Estimated by a model fitted to DFT

crystal  theory  remark  ideal work of separation (W_sep) [J m⁻²]
Fm-3m Th(100) on P63/mmc Co(0001)  surrogate r2SCAN+rVV10  -  3.72
Pm-3m HoHg(110) on P6/mmm TaB2(10-11)  surrogate r2SCAN+rVV10  -  2.48
Fe₃Al₂Si₄ (010) [Cmcm] with a Co₂FeAl (110) [Fm3̄m] overlayer  surrogate r2SCAN+rVV10  -  3.37
bismuth niobate (010) [Pnna] with a La₄Ti₃O₁₂ (0001) [R3̄] overlayer  surrogate r2SCAN+rVV10  -  1.01
zirconium diboride (101̄1) [P6/mmm] with a titanium diboride (101̄2) [P6/mmm] overlayer  surrogate r2SCAN+rVV10  -  3.43
I4/mcm Mo2B(211) on P63/mmc WSe2(0001)  surrogate r2SCAN+rVV10  this method failed a lab check: work of separation  0.91
barium titanate (112̄0) [R3m] with a KDyS₂ (101̄4) [R3̄m] overlayer  surrogate r2SCAN+rVV10  -  0.86
R-3m PdCoO2(01-15) on C2/c Cu6Sn5(001)  surrogate r2SCAN+rVV10  -  2.44